## NbV₃O₂₀P₄ (space group No. 79)
ML-r2SCAN+U+rVV10 results
predicted Eg: 2.03 eV

## MoTa₃Lu₁₂O₂₈ (space group No. 1)
ML-r2SCAN results
predicted Eg: 0.83 eV

## GaZn₃AgS₅ (space group No. 19)
ML-r2SCAN+rVV10 results
predicted Eg: 2.13 eV

## SnSc₂P (space group No. 11)
ML-r2SCAN results
predicted Eg: 0.00 eV